ML estimates for materials that may not exist (not simulated directly):

Fm-3m BaO (100)/P4mm BaTiO3 (110) heterointerface / ML-r²SCAN+rVV10 with HSE06 band edges / valence band lineup (BaO measured from BaTiO3) 1.73 eV
Ac5Sb2SrTe4 (F-43m) / ML-r²SCAN+rVV10 / incompressibility 49.9 GPa